Approximate values from a learned model.

According to ML-r²SCAN, the triclinic CoFe<sub>9</sub>Mn<sub>3</sub>(03-2) surface (P1) has a specific surface energy of 2.38 J m-2.
According to ML-r²SCAN+rVV10, amorphous 88.9TeO<sub>2</sub>·11.1Nb<sub>2</sub>O<sub>5</sub> (remark: a learned potential made the glass) has a mass density of 5.38 g/cc.